Estimated by a model fitted to DFT

Calculations on an interstitial Be atom directly beside Na at an interstitial site in hexagonal La2O3 with ML-HSE06 yield a binding energy for all-neutral constituents of 0.2 eV.